Estimates, from a fitted model

Table. ML-estimated energy gap [eV].
Co₂H₂CrO₅ 2.05
hexagonal Li₀.₂Na₀.₈Al₁₁O₁₇ (P6₃/mmc) 7.29
FeAs₄ 0.16
Al₀.₆₄Fe₁.₃₆O₃ 2.25
Ga3AuSeO9 3.17
In₂TlAlSe₅ 2.13
tetragonal MgGaPO (P4/nmm) 2.61
monoclinic SbAl₃Ag₂O₈ (P2₁/c) 3.13
Ni3AgAs3H2O12 (C2/c) 3.25
Al₀.₇₁Ga₀.₂₉P 2.44
Bi₂Sn₂Te₄Se 0.32
SbZn₁.₆Mn₀.₄O₅ 2.70
DyGaBr6 (P-1) 3.83
RhYO₃ 1.83
Ir0.15S0.85 1.48
Sn₂Ce₃La₃K₄O₁₅ 3.08
Na4Mn(GeTe3)2 1.49
La₂Rb₂Sb₂O₉ 4.03
CsTbI3Br 3.63
Nb₂PCuS₁₀ 1.49
Ho₂IN₃O 2.43
Ca2Br0.4NCl0.6 3.07
CuYSrS₃ 2.55
Lu0.83Dy0.17VO4 3.69